| Compound | Space group | Functional | Remark | Predicted band gap E<sub>g</sub> [eV] |
|---|---|---|---|---|
| CsNaAl2O4 | R-3m | ML-hybrid DFT (HSE06) | - | 5.3 |
| Ba2In2MgTiO8 | Cmmm | ML-hybrid DFT (HSE06) | - | 3.8 |
| K<sub>2</sub>Zn<sub>2</sub>PdO<sub>4</sub> | P4<sub>2</sub>/m, #84 | an ML model of an optimally tuned hybrid with spin-orbit coupling | - | 3.9 |
| LiY2KTe4 | P2/m | ML-G0W0 with spin-orbit coupling | - | 2.1 |
| C9H14O2 | P21 | ML-hybrid DFT (HSE06) | - | 5.6 |
| NbICl<sub>3</sub> | Im-3m, #229 | ML-hybrid DFT (HSE06) | - | 1.7 |
| Y<sub>3</sub>Fe<sub>4</sub>GaO<sub>12</sub> | I-42d, #122 | ML-hybrid DFT (HSE06) | - | 3.5 |
| KMgBr<sub>3</sub> | Cmcm, #63 | ML-DD-RSH-CAM with spin-orbit coupling | - | 6.7 |
| C10H8N2S2 | P21/c | ML-hybrid DFT (HSE06) | - | 3.6 |
| Mg<sub>2</sub>TaN<sub>3</sub> | Cmce, #64 | ML-G0W0 with spin-orbit coupling | - | 3.3 |
| Sr2ReScO6 | P3221 | ML-hybrid DFT (HSE06) | - | 0.7 |
| Ho<sub>2</sub>GeI<sub>2</sub> | Im-3, #204 | ML-hybrid DFT (HSE06) | 4f levels left out | 0.5 |
| MgMn2Rh2O8 | Imm2 | ML-hybrid DFT (HSE06) | - | 2.0 |
| Ca<sub>27</sub>Po<sub>2</sub>S<sub>25</sub> | Immm, #71 | ML-hybrid DFT (HSE06) | - | 2.3 |
| IrMgPdSn | Pmmm, #47 | ML-hybrid DFT (HSE06) | - | 0.0 |
| CaAlNbO<sub>5</sub> | Cc, #9 | ML-hybrid DFT (HSE06) | - | 4.8 |